Surrogate-model predictions

zinc-blende boron nitride, Lu atom occupying a B lattice site complexed with an interstitial vanadium atom
functional: ML-predicted HSE06
binding energy of the complex (positive means attraction) for Lu_B^{×} + vanadium_i^{•••} -> (Lu_B–vanadium_i)^{•••}: 0.86 eV